Ba₂PrSb₂Te₈As (I4/mmm) | ML-r²SCAN+rVV10 | compression modulus: 43.1 GPa
amorphous As87La13 oxynitride with 16% N | an ML model of a learned potential | specific mass: 4.28 g/cc
AgSbO₃/PbTiO₃ heterojunction on a (001) KTaO₃ substrate | an ML model of a dielectric-dependent hybrid + spin-orbit coupling (remark: this method failed a lab check) | barrier height for holes going from AgSbO₃ to PbTiO₃: -0.50 eV
Fe₂O(WO₃) (P42₁2) | ML-r²SCAN and HSE06 | ε∞: 5.90